Machine-learning estimates, not calculations

ML-predicted r2SCAN gives migration of interstitial Pd in Si (space group Fd-3m) (diamond-cubic, charge +1) a migration barrier of 0.21 eV.

ML-predicted r2SCAN predicts that migration of interstitial Sb in LaAlO3 (space group R-3c) (rhombohedral, charge +5) has a migration barrier of 2.83 eV.

ML-r2SCAN predicts that Ti atom at an interstitial site [+4] in ZnO (wurtzite) has a migration enthalpy of 1.44 eV.

estimated r2SCAN gives chromium migration by the interstitial mechanism in YF3 (space group Pnma) (orthorhombic, charge +1) a migration energy of 1.22 eV.